Values estimated by a neural network for materials that may not exist (not first-principles results):

Crystal  Functional  Remark  Result
Pb0.5Ba0.5TiO3/CaSnO3 heterojunction, strained to GdScO3 (001)  an ML model of a dielectric-dependent hybrid+SOC  this method failed a lab check  VBM of Ba0.5Pb0.5TiO3 relative to CaSnO3 1.68 eV
BiSc0.5In0.5O3/BiYO3 on SrHf0.75Ti0.25O3(001)  an ML model of a dielectric-dependent hybrid+SOC  this method failed a lab check  VBM of BiSc0.5In0.5O3 relative to BiYO3 -0.34 eV
β-Al1.25In0.25Ga0.5O3/β-Ga1.75Al0.25O3 heterojunction, strained to β-Al0.75Ga1.25O3 (010)  an ML model of a dielectric-dependent hybrid+SOC  this method failed a lab check  VBM of β-Al1.25In0.25Ga0.5O3 relative to β-Al0.25Ga1.75O3 -0.16 eV
β-Ga1.5Al0.5O3/β-Al1.25In0.25Ga0.5O3 heterojunction, strained to β-Al0.75Ga1.25O3 (010)  an ML model of a dielectric-dependent hybrid+SOC  this method failed a lab check  VBM of β-Al0.5Ga1.5O3 relative to β-Al1.25In0.25Ga0.5O3 0.21 eV
YScO3/LaIn0.5Sc0.5O3 heterojunction, strained to AgTaO3 (001)  an ML model of a dielectric-dependent hybrid+SOC  this method failed a lab check  VBM of YScO3 relative to LaSc0.5In0.5O3 -0.02 eV
BaTiO3/LaScO3 heterojunction, strained to AgTa0.25Nb0.75O3 (001)  an ML model of a dielectric-dependent hybrid+SOC  this method failed a lab check  VBM of BaTiO3 relative to LaScO3 0.21 eV
Ba0.5Sr0.5HfO3/Ba0.5Ca0.5ZrO3 on LaAl0.25Sc0.75O3(001)  an ML model of a dielectric-dependent hybrid+SOC  this method failed a lab check  VBM of Ba0.5Sr0.5HfO3 relative to Ba0.5Ca0.5ZrO3 0.02 eV
β-Al0.5In0.25Ga1.25O3/β-Al1.5In0.25Ga0.25O3 heterojunction, strained to β-Al1.5Ga0.5O3 (−201)  an ML model of a dielectric-dependent hybrid+SOC  this method failed a lab check  VBM of β-Al0.5In0.25Ga1.25O3 relative to β-Al1.5In0.25Ga0.25O3 0.35 eV
Ca0.5Pb0.5SnO3/PbSnO3 on SrTiO3(001)  an ML model of a dielectric-dependent hybrid+SOC  this method failed a lab check  VBM of Ca0.5Pb0.5SnO3 relative to PbSnO3 0.28 eV
β-In0.5Al1.5O3/β-Ga0.5Al1.5O3 heterojunction, strained to β-Al0.25In0.25Ga1.5O3 (−201)  an ML model of a dielectric-dependent hybrid+SOC  this method failed a lab check  VBM of β-Al1.5In0.5O3 relative to β-Al1.5Ga0.5O3 0.24 eV
BaSnO3/K0.5Na0.5Ta0.5Nb0.5O3 heterojunction, strained to SrHfO3 (001)  an ML model of a dielectric-dependent hybrid+SOC  this method failed a lab check  VBM of BaSnO3 relative to K0.5Na0.5Ta0.5Nb0.5O3 -0.59 eV
Sr0.5Ca0.5Hf0.25Sn0.75O3/BaGe0.75Sn0.25O3 heterojunction, strained to K0.5Ag0.5TaO3 (001)  an ML model of a dielectric-dependent hybrid+SOC  this method failed a lab check  VBM of Sr0.5Ca0.5Hf0.25Sn0.75O3 relative to BaSn0.25Ge0.75O3 -0.74 eV
NaTaO3/Ba0.5Pb0.5TiO3 on KNbO3(001)  an ML model of a dielectric-dependent hybrid+SOC  this method failed a lab check  VBM of NaTaO3 relative to Ba0.5Pb0.5TiO3 -0.96 eV
Pb0.5Ba0.5TiO3/KNbO3 heterojunction, strained to Ba0.5Sr0.5HfO3 (001)  an ML model of a dielectric-dependent hybrid+SOC  this method failed a lab check  VBM of Ba0.5Pb0.5TiO3 relative to KNbO3 0.38 eV
Ba0.5Pb0.5TiO3/SrSnO3 on LSAT(001)  an ML model of a dielectric-dependent hybrid+SOC  this method failed a lab check  VBM of Ba0.5Pb0.5TiO3 relative to SrSnO3 1.89 eV
SrHf0.75Sn0.25O3/Sr0.5Pb0.5Sn0.5Ge0.5O3 on SrTiO3(001)  an ML model of a dielectric-dependent hybrid+SOC  this method failed a lab check  VBM of SrHf0.75Sn0.25O3 relative to Sr0.5Pb0.5Sn0.5Ge0.5O3 -1.02 eV
SrSnO3/LaYO3 heterojunction, strained to PbZr0.25Ti0.75O3 (001)  an ML model of a dielectric-dependent hybrid+SOC  this method failed a lab check  VBM of SrSnO3 relative to LaYO3 -0.80 eV
SrSnO3/La0.5Bi0.5Al0.25Sc0.75O3 heterojunction, strained to Sr0.5Pb0.5HfO3 (001)  an ML model of a dielectric-dependent hybrid+SOC  this method failed a lab check  VBM of SrSnO3 relative to La0.5Bi0.5Al0.25Sc0.75O3 -1.25 eV
LaScO3/PbZr0.5Ti0.5O3 on SrZr0.5Hf0.5O3(001)  an ML model of a dielectric-dependent hybrid+SOC  this method failed a lab check  VBM of LaScO3 relative to PbZr0.5Ti0.5O3 -0.91 eV
β-Ga2O3/β-In0.5Al0.5GaO3 heterojunction, strained to β-Al0.25Ga1.75O3 (010)  an ML model of a dielectric-dependent hybrid+SOC  this method failed a lab check  VBM of β-Ga2O3 relative to β-Al0.5In0.5GaO3 -0.25 eV
KNbO3/BiScO3 heterojunction, strained to YScO3 (001)  an ML model of a dielectric-dependent hybrid+SOC  this method failed a lab check  VBM of KNbO3 relative to BiScO3 -0.76 eV
BaTiO3/LaSc0.5Al0.5O3 heterojunction, strained to PbSnO3 (001)  an ML model of a dielectric-dependent hybrid+SOC  this method failed a lab check  VBM of BaTiO3 relative to LaAl0.5Sc0.5O3 0.36 eV
β-Al1.5In0.25Ga0.25O3/β-AlGa0.5In0.5O3 heterojunction, strained to β-Al1.25In0.5Ga0.25O3 (010)  an ML model of a dielectric-dependent hybrid+SOC  this method failed a lab check  VBM of β-Al1.5In0.25Ga0.25O3 relative to β-AlIn0.5Ga0.5O3 -0.14 eV
β-Ga2O3/β-AlGaO3 on β-Sc2O3(−201)  an ML model of a dielectric-dependent hybrid+SOC  this method failed a lab check  VBM of β-Ga2O3 relative to β-AlGaO3 0.13 eV
β-Ga1.25Al0.75O3/β-AlGaO3 heterojunction, strained to β-AlGaO3 (−201)  an ML model of a dielectric-dependent hybrid+SOC  this method failed a lab check  VBM of β-Al0.75Ga1.25O3 relative to β-AlGaO3 0.07 eV
YInO3/Ca0.5Ba0.5TiO3 heterojunction, strained to SrTiO3 (001)  an ML model of a dielectric-dependent hybrid+SOC  this method failed a lab check  VBM of YInO3 relative to Ba0.5Ca0.5TiO3 0.01 eV
LaScO3/SrTi0.5Zr0.5O3 heterojunction, strained to Ba0.5Sr0.5TiO3 (001)  an ML model of a dielectric-dependent hybrid+SOC  this method failed a lab check  VBM of LaScO3 relative to SrZr0.5Ti0.5O3 0.25 eV
β-Al0.75In0.5Ga0.75O3/β-AlIn0.25Ga0.75O3 on β-Ga2O3(−201)  an ML model of a dielectric-dependent hybrid+SOC  this method failed a lab check  VBM of β-Al0.75In0.5Ga0.75O3 relative to β-AlIn0.25Ga0.75O3 0.36 eV
LaSc0.5Al0.5O3/KSb0.25Ta0.75O3 heterojunction, strained to Na0.5Ag0.5NbO3 (001)  an ML model of a dielectric-dependent hybrid+SOC  this method failed a lab check  VBM of LaAl0.5Sc0.5O3 relative to KTa0.75Sb0.25O3 0.37 eV
LaIn0.5Al0.5O3/AgSbO3 heterojunction, strained to Sr0.5Pb0.5TiO3 (001)  an ML model of a dielectric-dependent hybrid+SOC  this method failed a lab check  VBM of LaAl0.5In0.5O3 relative to AgSbO3 -0.76 eV
β-In0.25Al0.75ScO3/β-Al0.5In0.25Ga1.25O3 heterojunction, strained to β-Ga2O3 (010)  an ML model of a dielectric-dependent hybrid+SOC  this method failed a lab check  VBM of β-Al0.75In0.25ScO3 relative to β-Al0.5In0.25Ga1.25O3 -0.10 eV
PbHfO3/SrTi0.25Zr0.75O3 heterojunction, strained to SrSnO3 (001)  an ML model of a dielectric-dependent hybrid+SOC  this method failed a lab check  VBM of PbHfO3 relative to SrZr0.75Ti0.25O3 1.14 eV